Estimates for ideal, clean interfaces

Calculations on MgBr₂(0001) covered by Nb₂B₃(111) with ML-predicted r2SCAN+rVV10 (remark: this method failed a lab check: work of separation) yield a work of separation of 0.39 J/m². With ML-predicted r2SCAN+rVV10, we obtain for F-43m InP(110) on R-3m RbTbS2(10-14) a work of separation of 0.58 J/m². With ML-predicted r2SCAN+rVV10, we obtain for PrBr₃(101̄0) covered by Ti₂O₃(0001) (remark: this method failed a lab check: work of separation) a work of separation of 0.77 J/m². With ML-predicted r2SCAN+rVV10, we obtain for Sc(0001) in contact with GaPO₄(011̄2) (berlinite type) (remark: this method failed a lab check: a work of adhesion's change between two substrates) a work of separation of 2.92 J/m². Calculations on Ba(110) in contact with ZnTiO₃(101̄4) (ilmenite type) with ML-predicted r2SCAN+rVV10 (remark: this method failed a lab check: a work of adhesion's change between two substrates) yield a work of separation of 1.55 J/m². With ML-predicted r2SCAN+rVV10, we obtain for Ag(001) in contact with Mo₂N(101) (anti-anatase type) (remark: this method has passed no lab check, and failed one on pairs that react) a work of separation of 2.14 J/m². With ML-predicted r2SCAN+rVV10, we obtain for Nb₂Se₃(101̄) covered by Sn(100) a work of separation of 0.54 J/m². Calculations on Co(0001) on YB6(111) (calcium hexaboride structure) with ML-predicted r2SCAN+rVV10 (remark: this method has passed no lab check, and failed one on pairs that react) yield a work of separation of 3.02 J/m². With ML-predicted r2SCAN+rVV10, we obtain for Pd(100) covered by HoMg(100) a work of separation of 4.44 J/m². With ML-predicted r2SCAN+rVV10, we obtain for Ba₄Ta₂O₉(0001) covered by B₆As(011̄2) a work of separation of 0.47 J/m². With ML-predicted r2SCAN+rVV10, we obtain for Ti₂N(210) covered by SrNb₄O₆(001) a work of separation of 2.23 J/m². With ML-predicted r2SCAN+rVV10, we obtain for Pm-3m ScAl3(110) on Fm-3m K2PdCl6(110) (remark: this method failed a lab check: work of separation) a work of separation of 2.05 J/m². Calculations on β-Co(111) covered by TaSi₂(0001) with ML-predicted r2SCAN+rVV10 yield a work of separation of 4.53 J/m². Calculations on Nb₃Sn(100) covered by Bi(0001) with ML-predicted r2SCAN+rVV10 yield a work of separation of 1.78 J/m². With ML-predicted r2SCAN+rVV10, we obtain for Na(111) covered by AlTi₄N₃(0001) a work of separation of 1.49 J/m². Calculations on TmN(100) covered by LaZn₅(112̄1) with ML-predicted r2SCAN+rVV10 (remark: this method failed a lab check: work of separation) yield a work of separation of 1.63 J/m². With ML-predicted r2SCAN+rVV10, we obtain for PbTe(100) covered by hexagonal GaN(0001)A a work of separation of 0.99 J/m². Calculations on RuAl(110) in contact with N-terminated TaN(0001) (tungsten carbide structure) with ML-predicted r2SCAN+rVV10 (remark: this method has passed no lab check, and failed one on pairs that react) yield a work of separation of 4.04 J/m². Calculations on CoAl(110) in contact with Ta-terminated Ta₂B(001) (CuAl2 type) with ML-predicted r2SCAN+rVV10 (remark: this method has passed no lab check, and failed one on pairs that react) yield a work of separation of 4.45 J/m². With ML-predicted r2SCAN+rVV10, we obtain for TaNi₃(100) covered by PtTe(0001) a work of separation of 2.09 J/m². Calculations on Nb₅Si₃(101) covered by Ti(0001) with ML-predicted r2SCAN+rVV10 yield a work of separation of 4.52 J/m². With ML-predicted r2SCAN+rVV10, we obtain for I4/mmm SrGa4(101) on P-421c Pd4Se(100) a work of separation of 3.48 J/m². Calculations on NaCl(110) covered by OsSi(110) with ML-predicted r2SCAN+rVV10 yield a work of separation of 0.51 J/m². Calculations on Fm-3m NaCl(100) on F-43m LiAlSi(100) with ML-predicted r2SCAN+rVV10 yield a work of separation of 0.37 J/m². Calculations on SrMg₂Sb₂(0001) covered by SrCaSi(001) with ML-predicted r2SCAN+rVV10 yield a work of separation of 1.29 J/m². With ML-predicted r2SCAN+rVV10, we obtain for Rh(001) in contact with MgB₂(101̄1) (aluminium diboride type) (remark: this method has passed no lab check, and failed one on pairs that react) a work of separation of 4.47 J/m². Calculations on ScAlN₂(010) [wurtzite (10-10)] covered by Se(101̄0) with ML-predicted r2SCAN+rVV10 yield a work of separation of 1.13 J/m². With ML-predicted r2SCAN+rVV10, we obtain for CuAu(101) on Si3N4(0001) (α-silicon nitride structure) (remark: this method failed its lab check) a work of separation of 1.17 J/m². With ML-predicted r2SCAN+rVV10, we obtain for BaAg₂(112) covered by TmIn₃(110) a work of separation of 1.67 J/m². Calculations on HoTl(111) covered by Nb₂GaC(0001) with ML-predicted r2SCAN+rVV10 yield a work of separation of 3.22 J/m². Calculations on TiN(100) covered by Ti₆Ge₅(110) with ML-predicted r2SCAN+rVV10 yield a work of separation of 1.85 J/m². With ML-predicted r2SCAN+rVV10, we obtain for Aea2 Si2CN4(100) on F-43m BN(100) a work of separation of 1.97 J/m².